Surrogate-model predictions.

CaBe2N2 in P-3m1, interstitial Be by ML-r2SCAN with HSE06 band edges (remark: further charges may be stable) => (0/+1) defect level above the top of the valence band 3.2 eV
Mo$_2$C on an AlGaSb$_2$ (001) substrate by ML-r²SCAN => interfacial energy 1.4 J/m^2
Ta$_2$B on an O-terminated diamond (001) substrate by ML-r2SCAN with HSE06 band edges (remark: this method failed a lab check) => n-type Schottky barrier 3.1 eV
orthorhombic InCo$_3$O$_6$ in #33 by ML-r²SCAN => formation enthalpy -1.3 eV/atom
orthorhombic ZnGeF$_6$ in #62 by ML-HSE06 => estimated band gap E$_g$ 7.0 eV
tetragonal AuRh$_2$O$_6$ in #136 by ML-HSE06 => estimated band gap E$_g$ 0.0 eV
monoclinic C$_5$H$_5$BrCuIN$_2$ in #14, interstitial Li (Li$_{i}$) by ML-r2SCAN with HSE06 band edges (remark: further charges may be stable) => (0/+1) defect level above the top of the valence band 1.8 eV
rhombohedral NiOsF$_6$ in #148 by ML-r2SCAN+U => electron band mass 16 m_0